# Predictions of a model fitted to DFT for materials that may not exist (not first-principles results)

[ML-r2SCAN] LaCuCo4 (F-43m), (100) slab: F adsorption energy (r2SCAN) = -2.1 eV
[ML-r2SCAN+rVV10] Sb (R-3m), dilute Ag solute: heat of solution with respect to the pure elemental solute = 0.9 eV
[ML-r2SCAN] interface between crystalline WZrN2 and a-ZrO2 (remark: a learned potential made the glass): W_sep (unrelaxed) = 1.7 J/m2
[ML-r2SCAN] a-Zn22.9In18.5Zr2.6O55.9 (remark: a learned potential made the glass): static relative permittivity = 15
[ML-HSE06 + SOC] Zn0.625Cd0.375S0.125Se0.875/AlP heterojunction grown on Si0.75Ge0.25(001) (remark: this method failed a lab check): hole barrier from Zn0.625Cd0.375S0.125Se0.875 into AlP = 0.1 eV
[ML-r2SCAN+rVV10] Ba2La2Al2SiSe10 (Cc): hole effective mass mh* = 2.0 m_0
[ML-r2SCAN+rVV10 with HSE06 band edges] Immm CsS(011) on P63/mmc Zr2N2S(0001): hole barrier from CsS into Zr2N2S = 0.9 eV
[ML-r2SCAN] ReCo8 (I4/mmm): rigidity modulus = 103 GPa
[ML-r2SCAN] Ca3Hf5C5O3 (P4/mmm), (111) slab: WF = 2.8 eV
[ML-r2SCAN] ZnAl2O4 (R-3), (0001) surface: IP = 6.2 eV
[ML-HSE06] Rb2Zn2Se2S (C2/m), P substituting for S (remark: further charges may be stable): (0/-) defect level above the top of the valence band = 1.1 eV
[ML-r2SCAN+rVV10] bismuth (R-3m), Mo in dilute solid solution: heat of solution with respect to the pure elemental solute = 3.2 eV
[ML-HSE06 + SOC] Si0.21875Ge0.78125/Sn heterojunction grown on Ge(001) (remark: this method failed a lab check): electron barrier from Si0.21875Ge0.78125 into Sn = 0.0 eV
[ML-HSE06 + SOC] In0.375Al0.0625Ga0.5625As/Al0.875Ga0.125P0.6875Sb0.3125 heterojunction grown on GaAs(001) (remark: this method failed a lab check): hole barrier from In0.375Al0.0625Ga0.5625As into Al0.875Ga0.125P0.6875Sb0.3125 = 0.3 eV
[ML-r2SCAN+D3] a-GaGeSiSe (atomic ratio Ga:Ge:Si:Se = 14:9:27:50) (remark: a learned potential made the glass): predicted bandgap without tail states = 1.8 eV
[ML-r2SCAN with HSE06 band edges] tantalum oxynitride (P2_1/c), C substituting for O, optimal growth conditions for forming the defect (remark: further charges may be stable): defect formation energy at mid-gap = 3.4 eV
[ML-r2SCAN with HSE06 band edges] CsPa3O2N4 (C2/c), Sr substituting for Cs (remark: further charges may be stable): (0/-) defect level above the top of the valence band = 2.7 eV
[ML-r2SCAN] Ti2Sn (I4/mcm), (332) slab: surface formation energy = 1.4 J/m2
[ML-HSE06] sodium gallate (R-3m): ion-clamped dielectric constant = 3.2
[ML-r2SCAN+rVV10] film of Na2PtO2(001) [Immm] on BeSe(100) [F-43m] (remark: this method failed a lab check): work of interfacial separation = 1.2 J/m2
[ML-r2SCAN] BaCaAl13Re12Pd2 (P4mm): rigidity modulus = 79 GPa
[ML-r2SCAN+rVV10] SrSnS2 (P1): rigidity modulus = 19 GPa
[ML-r2SCAN] Ca3LaS4 (Cmmm): formation energy = -2.4 eV/atom
[an ML model of the study of a defect (r2SCAN, against HSE06's band edges, with one trapped carrier's self-interaction removed)] tantalum oxyphosphate (Pnma), Hf substituting for Ta (remark: further charges may be stable): defect formation energy (DFE) with EF at the center of the band gap, under defect-favoring growth conditions = 0.2 eV
[ML-r2SCAN] LuOF (P4/nmm): K0 = 152 GPa
[ML-r2SCAN+U] KMnPO3F3 (P21/c): hole effective mass mh* = 6 m_0
[ML-r2SCAN+rVV10] film of YB6(111) [Pm-3m] on Fe2B(101) [I4/mcm] (remark: this method failed a lab check): work of interfacial separation = 2.9 J/m2
[ML-r2SCAN+rVV10] Cs4Ca12Sn5Ge2Te23 (I4), at 300 K: lattice thermal conductivity κ_pure of isotopically pure material = 0.6 W m-1 K-1
[ML-r2SCAN] Ru6AlSi5 (Immm): rigidity modulus = 125 GPa
[ML-r2SCAN] Na in the Ag matrix (T = 900 K): Gibbs energy of GB segregation = -0.2 eV
[ML-r2SCAN+rVV10] film of Co2Si(101) [Pnma] on MgO(100) [Fm-3m] (remark: this method failed a lab check): work of interfacial separation = 1.0 J/m2
[ML-r2SCAN] YSe contact to 4H-SiC(0001): interfacial energy per unit area (γ_int) = 1.6 J/m2